# Machine-learning estimates for real and hypothetical materials (not first-principles results)

Mg2GeO3 in R3c / ML-r2SCAN / estimated min. direct gap 3.1 eV
La2NbAg2 in I4/mmm / ML-r2SCAN / interband ε2 at 5 eV 5.4
Sc3Au2In4 in C2/m / ML-r2SCAN / lowest volume plasmon energy Ep 12 eV
Sn3AgAs4 in Cmmm / ML-r2SCAN / T_vis of a 10 nm film 12 %
NiBiCrO4 in Imma / ML-r²SCAN+U / κ_min 1.1 W/(m·K)
RhP3O9 in C2/c / ML-r2SCAN / S-wave velocity VS 3.6 km s⁻¹
TlFe6Hg7Mo2O24 in P-1 / ML-r²SCAN+U / max. atomic-sphere spin moment ms 3.9 μB
Ba2BiIrO6 in P-1 / ML-r2SCAN / separation between the lowest conduction band and the next one of the same spin 0.0 eV
YMnO2(BO3) in P3, neutral vacant oxygen site (Va_O) / ML-r2SCAN / M_tot(with vacancy) − M_tot(pristine) 0.77 μB
Au12Pd3Al in P4/mmm / ML-r2SCAN / maximum plasma energy ħω_p 6.5 eV
CsRbNaAs in P-3m1 / ML-r²SCAN+rVV10 shifted to the HSE06 gap / long-wavelength index of refraction 2.6
Li2CdSiSe2S2 in Fmm2, evaluated at temperature T = 300 K / ML-r2SCAN / percentage contribution of four-phonon processes to the scattering of heat-carrying phonons 13